Sample: ZnGe0.25Si0.75P2. Known ML-estimated photoelectric threshold: 5.99 eV.